Estimated by a model fitted to DFT

estimated r2SCAN+rVV10 predicts that fcc Cu(110)/tetragonal SnO2(110) (remark: this method failed a lab check: work of separation) has a work of separation of 1.7 J/m². estimated r2SCAN+rVV10 predicts that CdSb-type ZnAs(001)/ferroelectric orthorhombic ZrO2(100) has a work of separation of 0.8 J/m².